Task: estimate the ML-r²SCAN+U result for MnNb<sub>6</sub>In<sub>2</sub>Cl<sub>18</sub> (C2/m, #12).
Answer: bulk modulus 23.8 GPa